Predictions of a model fitted to DFT for real and hypothetical materials (not simulated directly).

formula	space group	case	method	remark	result
titanium ruthenium oxide TiRuO₄	I4₁md, No. 109	-	ML-PBEsol+U	without LO-TO splitting	highest Γ-point phonon frequency 778 cm⁻¹
rubidium scandium actinium fluoride Rb₂ScAcF₈	Pmmm, No. 47	-	ML-HSE	-	predicted energy band gap 8.4 eV
PbNaBrF₂	P4mm, No. 99	-	ML-r²SCAN	-	effective mass of a hole (m*h) 1.9 m₀
Sc-Ir-Ga compound Sc₂IrGa	Amm2, No. 38	-	ML-r²SCAN	-	plasma energy 3.8 eV
AgAl2Cr3S8	R3m	-	ML-r²SCAN	without LO-TO splitting	highest Γ-point phonon frequency 429 cm⁻¹
Li2B2TeS3	C2	Li vacancy	ML-DD-RSH-CAM	further charges may be stable	trap level Et − Ev (0/−1) 0.5 eV
β-Al₀.₇₅Ga₁.₂₅O₃/β-AlGaO₃ interface (substrate: β-Ga₂O₃(001))	-	-	an ML model of a dielectric-dependent hybrid+SOC	this method failed a lab check	Ev(β-Al₀.₇₅Ga₁.₂₅O₃) - Ev(β-AlGaO₃) 0.1 eV
Sn	Fd-3m	dilute Au solute	ML-r²SCAN	-	ΔH_sol (elemental solute reference) 0.6 eV
neodymium iron oxide Nd₃Fe₅O₁₂	Ia-3d, No. 230	-	ML-r²SCAN	-	electron effective mass m* 1.9 m₀
Rh-Sn compound Rh₅Sn₃	Pbam, No. 55	-	ML-r²SCAN	-	plasma energy 2.4 eV
VPtO5H	P21	-	ML-r²SCAN	-	elastic shear modulus 45 GPa
Pm-3m YAg(100) on P4/nmm BiOCl(001)	-	-	ML-r2SCAN+rVV10	this method failed a lab check	interfacial work of separation 1.6 J/m^2
lanthanum cobalt germanide La₃Co₄Ge₄	C2/m, No. 12	neutral Ge vacancy (V_Ge), Ge-rich conditions	ML-r²SCAN	-	E_form 2.5 eV
Nb₂Na₅S₄Br₉	Immm, No. 71	neutral Na vacancy (V_Na), Na-rich conditions	ML-r2SCAN+rVV10	-	E_form 3.3 eV
ScB2 on AlN(10-10)	-	-	ML-r2SCAN with HSE06 band edges	this method failed a lab check	n-type barrier height 2.6 eV
samarium nickel tin arsenide Sm₂Ni₆SnAs₅	C2/m, No. 12	-	ML-r²SCAN	-	enthalpy of formation -0.7 eV per atom
In₀.₅₆₂₅Ga₀.₄₃₇₅As/In₀.₂₅Ga₀.₇₅Sb interface (substrate: GaSb(001))	-	-	ML-HSE06+SOC	this method failed a lab check	Ev(In₀.₅₆₂₅Ga₀.₄₃₇₅As) - Ev(In₀.₂₅Ga₀.₇₅Sb) -0.5 eV
strontium chromium tungsten oxide Sr₈Cr₇WO₃₂	P1, No. 1	-	ML-r²SCAN	without LO-TO splitting	highest Γ-point phonon frequency 987 cm⁻¹
melt-quenched amorphous 34.1La₂O₃-55.1ZrO₂-10.9Ta₂O₅ (mol%)	-	-	ML-r2SCAN+rVV10	a learned potential made the glass	Young modulus 100 GPa
CsHgVI6	P21/c	-	ML-r2SCAN+U+rVV10	-	effective mass of a hole (m*h) 3.2 m₀
amorphous Ti₀.₇Sc₀.₃O₁.₈₅/1L-MoS₂ stack	-	-	ML-r2SCAN with hybrid band edges	a learned potential made the glass; this method failed a lab check	conduction band offset (CBO, Ti₀.₇Sc₀.₃O₁.₈₅ relative to MoS₂) 0.9 eV
In₃AgSb₂Te₂	P-4m2, No. 115	neutral Ag vacancy (V_Ag), Ag-rich conditions	ML-r2SCAN+rVV10	-	E_form 0.4 eV
Ca-La-Pt compound Ca₃LaPt₄	P4/mmm, No. 123	-	ML-r²SCAN	-	plasma energy 4.5 eV
melt-quenched amorphous 96.4GeO₂-3.6B₂O₃ (mol%)	-	-	ML-r2SCAN with HSE06's shift	a learned potential made the glass; this method failed a lab check	predicted Tauc band gap 5.0 eV
Bi₃PF₆	Pbcm, No. 57	-	ML-r²SCAN	-	static k value 28
Fe(110) on LaAlO3(11−20) (rhombohedral perovskite structure)	-	-	ML-r2SCAN+rVV10	this method failed a lab check	interfacial work of separation 1.7 J/m^2
germanium(IV) selenide	P2₁/c, No. 14	As atom occupying a Ge lattice site (As_Ge)	ML-DD-RSH-CAM	further charges may be stable	trap level Et − Ev (+1/0) 1.7 eV
Y-Cu-Al compound Y₃Cu₂Al₉	Immm, No. 71	-	ML-r²SCAN	-	enthalpy of formation -0.4 eV per atom
AlSb(001) covered by Yb₃Ge₅	-	-	ML-r2SCAN with HSE06 band edges	this method failed a lab check	n-type barrier height 0.7 eV
hafnium vanadium hydride HfVH₄	P4/mmm, No. 123	-	ML-r²SCAN	-	predicted energy band gap 0.0 eV
K(110) on Al2O3(100) (β-gallia structure)	-	-	ML-r2SCAN+rVV10	this method failed a lab check	interfacial work of separation 0.2 J/m^2
cadmium uranium oxide Cd₃UO₆	P2₁/c, No. 14	(10-2) facet	ML-r²SCAN	-	ionization potential 6.2 eV